Machine-learning estimates, not calculations

| Crystal | Method | Remark | Work of separation [J/m²] |
|---|---|---|---|
| Pb(100)/hexagonal C(0001) interface | ML-predicted r²SCAN+rVV10 | - | 0.37 |
| MoP(10-10)/AlN(10-10) interface | ML-predicted r²SCAN+rVV10 | this method failed a lab check: work of separation | 1.85 |
| α-W(100)/Co2FeAl(100) interface | ML-predicted r²SCAN+rVV10 | - | 5.01 |
| TiIr3(100)/HoTl(111) interface | ML-predicted r²SCAN+rVV10 | - | 3.91 |
| TiAl3(001)/fcc Co(110) interface | ML-predicted r²SCAN+rVV10 | - | 4.3 |
| PdSb2(100)/Na3OCl(100) interface | ML-predicted r²SCAN+rVV10 | this method failed a lab check: work of separation | 1.09 |
| Mo5Ge3(100)/Li(100) interface | ML-predicted r²SCAN+rVV10 | - | 2.08 |
| RuO2(110)/Nb3B2(100) interface | ML-predicted r²SCAN+rVV10 | - | 5.01 |